{"compound": "Ti3Mo2SiN4(10-12) slab", "space_group": "P6_3/mmc, No. 194", "method": "ML-DFT-PBEsol", "workfunction [eV]": 3.90}
{"compound": "Mg7Zn4Ga2Pd8Au", "space_group": "P4/mmm", "system": "(113) surface", "method": "ML-DFT-r2SCAN", "workfunction [eV]": 4.18}
{"compound": "BaAu2Rh2(013) slab", "space_group": "Pnma, No. 62", "method": "ML-DFT-r2SCAN", "workfunction [eV]": 3.62}
{"compound": "La9Mg6Ga2Ir(111) slab", "space_group": "P2, No. 3", "method": "ML-DFT-r2SCAN", "workfunction [eV]": 2.92}